formula  symmetry  case  functional  remark  result
Mg₄BPSe₄  P3m1, trigonal  -  ML-r2SCAN+rVV10  -  predicted E_gap 1.11 eV
(Ta₂O₅)₀.₅₂(La₂O₃)₀.₄₈ glass  -  -  ML-r2SCAN with HSE06's shift  a learned potential made the glass; this method failed a lab check  predicted Tauc bandgap E_g 5.07 eV
double perovskite Ca₃WO₆(001)/cubic CdTe(110) heterojunction  -  -  ML-r2SCAN+rVV10 with HSE06 band edges  -  hole barrier from Ca₃WO₆ into CdTe -2.44 eV
a-SiO₂/(Ho,Zr)O_x/a-HfO₂ (Ho:Zr = 75:25 in the interlayer)  -  -  ML-r²SCAN  a learned potential made the glass; this method failed a lab check; the HfO2 is largely crystalline  ΔVt -0.278 V
(131) ScNiZn surface  Cmcm, orthorhombic  -  ML-RPBE  -  DFT (RPBE) adsorption energy for H* -0.55 eV
LaPtZr4  P-6m2  -  ML-r²SCAN  -  plasma frequency 2.91 eV
(SiO₂)₀.₈₉₅(Sc₂O₃)₀.₀₆₆(La₂O₃)₀.₀₃₉ glass  -  -  an ML model of a learned potential  -  density 2.60 g/cm³
cubic Co₂MnSi(110)/orthorhombic LaYO₃(110) interface  -  -  ML-r2SCAN+rVV10 with HSE06 band edges  this method failed a lab check  n-type Schottky barrier 3.21 eV
Ni₃Si–Ga₂AsP(110) interface  -  -  ML-r2SCAN with HSE06 band edges  this method failed a lab check  n-type Schottky barrier 0.99 eV
Ca₂BiSbO₆  P2₁/c, monoclinic  -  ML-r²SCAN  -  predicted E_gap 2.83 eV
Li2CaCu3  P63/mmc  (10-11) surface  ML-r²SCAN  -  work function φ 2.87 eV
a-HfSiO₄ with a GaLu metal gate, with 7 O/nm² at the interface  -  -  ML-r²SCAN  a learned potential made the glass; this method failed a lab check  effective work function (EWF) 3.80 eV